# Surrogate-model predictions for possibly hypothetical materials (not calculations)

ML-r²SCAN run on Li4PbSeO6 (C2) finished: heat of formation with spin-orbit effects included = -1.57 eV per atom
ML-HSE06 with spin–orbit coupling run on Al0.75Ga0.25As0.6875Sb0.3125/AlSb on InP(110) finished: estimated band gap E_g of the first layer = 1.57 eV
ML-r²SCAN run on LiPaO3 (Pnma) finished: B = 109 GPa
ML-r²SCAN run on YGa8Fe3Cu2 (P21/m) finished: tensile modulus = 138 GPa
ML-r²SCAN run on ZrNiRuP (P4/mmm) finished: dip position in the reflection spectrum = 492 nm
ML-r2SCAN with spin–orbit coupling run on RbB3O5 (C2/c) finished: SOC-induced valence-band spin splitting = 0.00 meV
ML-r²SCAN run on CaInNi18Ge4 (P4/mmm) finished: R(633 nm) = 67.8 %
ML-r²SCAN run on MnTaAl2 (R-3m) finished: highest magnetic moment on any atom = 3.20 μ_B